Estimated by a model fitted to DFT

Crystal	Space group	System	Functional	Remark	Result
α-Al2O3	-	extra, interstitial Co atom beside a vacancy on the O site	surrogate HSE06	shallow levels aren't counted	position of the -1/-2 level above the VBM 7.76 eV
HfO2	Pca21	nearest-neighbour configuration of Lu occupying one Hf site and one P atom in place of a host O atom	ML-HSE06	-	neutral binding energy 2.45 eV
α-gallium(III) nitride	-	complex of interstitial lithium and interstitial vanadium	ML-hybrid DFT (HSE06)	-	binding energy of the complex for neutral defects (positive if bound) 0.51 eV
α-quartz SiO2	-	P on Si's site next to Y on Si's site	ML-HSE06	shallow levels aren't counted	+2/+1 transition level relative to the CBM (downward) 7.65 eV
monoclinic ZrO2	-	single Fe interstitial in the first coordination shell of substitutional In on the Zr site	surrogate HSE06	shallow levels aren't counted	+3/+2 level, VBM-referenced 0.2 eV
h-BN	P63/mmc	interstitial O beside Al on the B site	ML-estimated HSE06	shallow levels aren't counted	location of ε(0/-2) above the valence band edge 3.12 eV
3C-SiC	-	Bi at a site normally held by C and substitutional Al on the C site side by side	surrogate HSE06	-	binding energy (positive if they attract) (between neutral defects) 1.43 eV
ZnSe	F-43m	Ge migration by the interstitial mechanism, zinc-blende, charge -2	estimated r2SCAN	-	rate-limiting migration barrier 0.94 eV